ML estimates for possibly hypothetical materials

formula & space group & functional & mean linear thermal expansion coefficient at 300 K from r2SCAN [×10⁻⁶ K⁻¹] \\
\hline
tetragonal Pt9AgGa2 & No. 123 & ML-r2SCAN, quasi-harmonic to first order & 11 \\
PaMn9AgPd6 & P-421m & ML-r2SCAN+rVV10, quasi-harmonic to first order & 13 \\